Rough figures, taken from calculations and perturbed at random.

For a film of Ti2O(0001) on YOF(0001) (remark: this method failed a lab check: a barrier's change between two metals on one substrate), we find the approximate r2SCAN+rVV10 with HSE06 band edges hole barrier height to be 5.15 eV.
The E_mig for 3D diffusion obtained with approximate HSE06 hybrid DFT for W_i migration in bixbyite In2O3 (4+ charge state) (remark: In r2SCAN a form with the displaced host atom further from the guest, or the host further rearranged, lies up to 1.2 eV below the lowest compact form; If the spin changes on the way, to 2 unpaired electrons, the barrier in r2SCAN could be as low as 1.58 eV; If the spin changes on the way, to 2 unpaired electrons, the barrier in HSE06 could be as low as 1.50 eV) is about 1.9 eV.
Density functional theory with approximate r2SCAN meta-GGA puts the binding energy of the complex (energy released on pairing) for As_Si^{+1} + N_Si^{-1} ⇌ (As_Si-N_Si)^{0} for As on Si's site next to N on Si's site in diamond cubic Si (Fd-3m) at about 1.33 eV.
Density functional theory with approximate HSE06 hybrid DFT puts the (+1/-1) charge transition level above the VBM for a defect pair of a substitutional S impurity at the O site and H at an interstitial site in baddeleyite-type HfO2 (remark: a level of S_O–H_i may be missing) at about 3.99 eV.
For Co_i migration in θ-Al2O3 (neutral charge state, unpaired electrons: 1), the upper limit of the migration energy within the (2 0 -1) plane expected from approximate r2SCAN meta-GGA is 1.59 eV.
Question: For Br as an interstitial at the interface of Si0.75Ge0.25 on Si(110) (1.19×10¹⁴ per cm²) (remark: another sort of site lies lower; the alloy is an ordered stand-in), what is the energy difference ΔE for Ge-site substitution in the first Si0.75Ge0.25 atomic layer, measured from the main interface site in approximate r2SCAN meta-GGA? Answer: about -0.31 eV.
The entry for a SnO2(100)/K2PtCl4(111) heterostructure records the approximate r2SCAN+rVV10 with HSE06 band edges hole barrier from SnO2 into K2PtCl4 as about -2.06 eV.
According to approximate HSE06 hybrid DFT, the (+1/0) charge transition level above the VBM for a defect pair of a substitutional Al impurity at the Hf site and a substitutional Zr impurity at the Hf site in m-HfO2 (remark: the host may rearrange around Al_Hf–Zr_Hf(+1)) equals 0.58 eV.
